Sr4RhVO8 (space group Cmmm), missing Rh atom, growth conditions giving the lowest defect formation energy by ML-r2SCAN with HSE06 band edges (remark: further charges may be stable) -> defect formation energy at mid-gap 1.4 eV
ZnGaGeAs3 (space group Cm), Zn antisite on the Ga site, growth conditions giving the lowest defect formation energy by ML-r2SCAN+rVV10 with HSE06 band edges (remark: further charges may be stable) -> defect formation energy at mid-gap -0.1 eV
Sr3SeS2 (space group P-3m1), O at the S position, growth conditions giving the lowest defect formation energy by ML-r2SCAN with HSE06 band edges (remark: further charges may be stable) -> defect formation energy at mid-gap 1.0 eV
Be2GeSnAs4 (space group C2), H interstitial defect by an ML model of the study of a defect (r2SCAN+rVV10, against HSE06's band edges) (remark: further charges may be stable) -> formation energy of the defect with the Fermi level at mid-gap, under growth conditions that favour it 1.9 eV
WSeS (space group P-6m2), Se antisite on the S site, growth conditions giving the lowest defect formation energy by ML-r2SCAN+rVV10 with HSE06 band edges (remark: further charges may be stable) -> defect formation energy at mid-gap -0.1 eV
ordered Mg0.5Cd0.5Se (space group P-4m2), N at the Se position by an ML model of the study of a defect (r2SCAN+rVV10, against HSE06's band edges, with one trapped carrier's self-interaction removed) (remark: further charges may be stable) -> formation energy of the defect with the Fermi level at mid-gap, under growth conditions that favour it 2.4 eV
ordered Mg0.25Zn0.75Te (space group P-43m), missing Te atom, growth conditions giving the lowest defect formation energy by ML-r2SCAN+rVV10 with HSE06 band edges (remark: further charges may be stable) -> defect formation energy at mid-gap 2.6 eV
ScAlO3 (space group Cmcm), missing Al atom, growth conditions giving the lowest defect formation energy by ML-r2SCAN with HSE06 band edges (remark: further charges may be stable) -> defect formation energy at mid-gap 1.1 eV
YCuO2 (space group R-3m), Pm at the Y position, growth conditions giving the lowest defect formation energy by ML-r2SCAN with HSE06 band edges (remark: further charges may be stable) -> defect formation energy at mid-gap 0.1 eV
Ga2BiP (space group I-42d), interstitial Al by an ML model of the study of a defect (r2SCAN+rVV10, against HSE06's band edges) (remark: further charges may be stable) -> formation energy of the defect with the Fermi level at mid-gap, under growth conditions that favour it 2.8 eV
ZrSn2O4 (space group P42/mbc), Mn on Zr's site, in the growth that favours it most by ML-r2SCAN with HSE06 band edges (remark: further charges may be stable) -> defect formation energy at mid-gap 0.5 eV
inverse perovskite Ba3GeO (space group Pnma), Pm at the Ba position, growth conditions giving the lowest defect formation energy by ML-r2SCAN+rVV10 with HSE06 band edges (remark: further charges may be stable) -> defect formation energy at mid-gap 0.2 eV
SrCa(CO3)2 (space group Pmc2_1), F at the O position, growth conditions giving the lowest defect formation energy by ML-r2SCAN with HSE06 band edges (remark: further charges may be stable) -> defect formation energy at mid-gap 2.3 eV
LiB13C2 (space group Imma), H interstitial defect, growth conditions giving the lowest defect formation energy by ML-r2SCAN with HSE06 band edges (remark: further charges may be stable) -> defect formation energy at mid-gap 1.7 eV
YAl4N5 (space group Cmmm), native Y interstitial, growth conditions giving the lowest defect formation energy by ML-r2SCAN with HSE06 band edges (remark: further charges may be stable) -> defect formation energy at mid-gap 4.1 eV
BaAs2O6 (space group C2/c), K at the Ba position, growth conditions giving the lowest defect formation energy by ML-r2SCAN with HSE06 band edges (remark: further charges may be stable) -> defect formation energy at mid-gap 0.4 eV